Cl6NiSn [P-1] | ML-r2SCAN+U | distance to the next valence band of its spin 0.040 eV
Ba2Ni(SeO3)3 [P-1] | ML-r2SCAN+U | distance to the next valence band of its spin 0.024 eV
F5O2V [P-1] | ML-r2SCAN+U+rVV10 | distance to the next valence band of its spin 0.045 eV
CoGaLa2O6 [P2_1/c] | ML-r2SCAN+U | distance to the next valence band of its spin 0.000 eV
F6NpRb3 [C2/m] | ML-r²SCAN | distance to the next valence band of its spin 0.025 eV
F4H10N2O6P2S2V2 [C2/c] | ML-r2SCAN+rVV10 | distance to the next valence band of its spin 0.006 eV
CsLiMnTe2 [I-4m2] | ML-r2SCAN+rVV10 | distance to the next valence band of its spin 0.066 eV
Cd3F6MoSe2 [P-1] | ML-r2SCAN+U | distance to the next valence band of its spin 0.065 eV
As4FeO14V [P1] | ML-r2SCAN+U | distance to the next valence band of its spin 0.019 eV
CuO8SbSc2 [Cmmm] | ML-r2SCAN+U | distance to the next valence band of its spin 0.141 eV
Br4NpO2Rb2 [C2/m] | ML-r2SCAN+rVV10 | distance to the next valence band of its spin 0.327 eV
Ce2CsCuO4 [Cmcm] | ML-r2SCAN+rVV10 | distance to the next valence band of its spin 0.000 eV